These calculated values have been blurred a little, so none is exact.

For a system consisting of a Mg dopant on a Si site adjacent to Cu in an interstitial position in low quartz (O2Si) (remark: the host may rearrange around Mg_Si–Cu_i(-3); Mg_Si–Cu_i(-3) may not be converged; Mg_Si–Cu_i can rearrange into a lower defect; the host may rearrange around Cu_i(-1)), the approximate hybrid DFT (HSE06) E_bind (positive = bound) for Mg(Si)′′ + Cu(i)′ ⇌ (Mg(Si)-Cu(i))′′′ is about -0.3 eV.
At the approximate hybrid DFT (HSE06) level, the E_bind (positive = bound) for neutral pair from neutral constituents for C on Si's site next to Ga on Si's site in α-quartz SiO2 (P3221) is about 1.23 eV.
Question: For a Mg dopant on a Sc site adjacent to a N dopant on an O site in C-type O3Sc2, what is the (3+/2+) CTL above the VBM in approximate DFT (r2SCAN)? Answer: about 0.83 eV.
The approximate r2SCAN (VASP, unrelaxed) value of the E_seg (bulk → site) for Ga for Si in plane 3 (site 1, with 1 Ge and 3 Si as neighbours) at a contact of amorphous Ti0.33(Si,Ge)0.67 on Si0.5Ge0.5, sample 3 is about -0.04 eV.
Using approximate r2SCAN+rVV10 with HSE06 band edges, we find that the valence-band edge of the bottom layer above that of the top layer for 1L-LaOCl/1L-ZrS3 (remark: this method failed a lab check: barrier for holes) is 1.22 eV.
Checked the approximate r2SCAN+rVV10 with HSE06 band edges conduction-band edge of the top layer above that of the bottom layer for 1L-GeS/1L-WSi2N4 and got 0.16 eV.
With exchange and correlation described by approximate hybrid DFT (HSE06), the E_m (3D) for vanadium migration by the interstitial mechanism in Si (Fd-3m, diamond-cubic, charge +2, unpaired electrons: 3) is 1.4 eV.
Modelling vacancy-assisted diffusion of substitutional Sn on Zn sites in zinc blende TeZn (q = 0) with approximate hybrid DFT (HSE06), one finds that the E_m (3D) is about 1.21 eV.
